Properties predicted by machine learning for possibly hypothetical materials (not calculations):

K2HgGeTe4 in I-4 by ML-r2SCAN => ion-clamped dielectric constant (r²SCAN) 7.36
Al0.1875Ga0.8125N/In0.125Al0.75Ga0.125N on Al0.8125Ga0.1875N(0001) by ML-HSE06 with spin–orbit coupling (remark: this method failed a lab check) => valence band offset ΔEv (positive if lower in the second layer) 0.24 eV
Ni3Ti on amorphous ZrO2 by ML-r2SCAN (remark: a learned potential made the glass; this method failed a lab check) => effective workfunction Φ_eff 4.15 eV
non-crystalline MgO–SnO2–In2O3 (47.8 mol% MgO, 43.5 mol% SnO2, 8.7 mol% In2O3) by ML-r²SCAN+rVV10 (remark: a learned potential made the glass) => mass density 5.49 g cm⁻³
(210) NaSn4Se4S4 surface in #216 by ML-r2SCAN => work function 4.88 eV
Sr2InSbN4 in Pmn21, interstitial H by ML-HSE06 (remark: further charges may be stable) => (0/+) defect level above the top of the valence band 1.71 eV
non-crystalline Ga10Ge45Te45 (at.%) by ML-r²SCAN+rVV10 (remark: a learned potential made the glass) => Young's modulus (Y) 35.4 GPa
junction between KTa0.5Nb0.5O3 and LaSc0.75In0.25O3 grown on BaSnO3(001) by an ML model of a dielectric-dependent hybrid with spin–orbit coupling (remark: this method failed a lab check) => conduction band offset ΔEc (positive if lower in the first layer) 3.02 eV
Be2NiSi2S7Br in P4bm by ML-HSE06 => formation energy from the elements -0.75 eV per atom
1L-MoS2–amorphous Ga0.7Hf0.3O1.65 interface by ML-r²SCAN with hybrid band edges (remark: a learned potential made the glass; this method failed a lab check) => conduction band discontinuity (insulator relative to the semiconductor) 0.93 eV
GaN–amorphous Nb0.9Ge0.1O2.45 interface by ML-r²SCAN with hybrid band edges (remark: a learned potential made the glass; this method failed a lab check) => conduction band discontinuity (insulator relative to the semiconductor) 0.81 eV
CsLiPbS2 in C2/m by ML-r²SCAN+rVV10 => hole eff. mass 2.78 m₀